Task: estimate the ML-r2SCAN result for TiZrNi (I4mm).
Answer: spectral reflectance R(λ) at 633 nm 61.7 %

Q: What does ML-r2SCAN give for orthorhombic Ni$_2$Pt (Immm, #71)?
A: The spectral reflectance R(λ) at 633 nm is 71.6 %.